crystal & symmetry & theory & remark & result \\
\hline
a-La$_{0.58}$Si$_{0.28}$Al$_{0.14}$O$_{1.64}$ & - & ML-r²SCAN+rVV10 & a learned potential made the glass & formation energy per atom -3.5 eV atom⁻¹ \\
Ba2GaV2F11 & P32 & ML-HSE06 & - & predicted E$_{g}$ 3.2 eV \\